Predictions of a model fitted to DFT for possibly hypothetical materials:

Q: What does ML-r2SCAN give for Mg2Cu deposited on Cd2SeTe(001)?
A: The interface energy is -0.41 J m⁻².

Q: What does ML-r2SCAN+rVV10 with HSE06 band edges give for a WSi2(101) contact on ZnSe(110) (remark: this method failed a lab check)?
A: The n-type Schottky barrier is 0.55 eV.

Q: What does ML-r2SCAN give for Sr3Y on amorphous HfO2 with 2 O/nm² between them (remark: a learned potential made the glass)?
A: The unrelaxed work of separation is 3.11 J m⁻².

Q: What does ML-r2SCAN+rVV10 give for the Ni(111)–MgO(110) interface (remark: this method failed a lab check)?
A: The work of interfacial separation per unit area is 2.10 J m⁻².

Q: What does ML-r2SCAN give for (WO3)0.64(SnO2)0.36 glass (remark: a learned potential made the glass)?
A: The static relative permittivity is 11.0.

Q: What does ML-r2SCAN+rVV10 with HSE06 band edges give for Pm-3m TbHg(111) on F-43m AlSb(111)B (remark: this method failed a lab check; 4f levels left out)?
A: The n-type Schottky barrier is 0.88 eV.

Task: estimate the ML-r2SCAN result for cesium protactinium fluoride (Cs2PaF7) in C2/c, monoclinic.
Answer: low-frequency dielectric constant 9.5

Task: estimate the ML-r2SCAN+rVV10 on a learned potential's paths result for interstitial Mo diffusion in Mo3AsTe3 in P63/m, hexagonal (path: the easiest).
Answer: E_mig 1.09 eV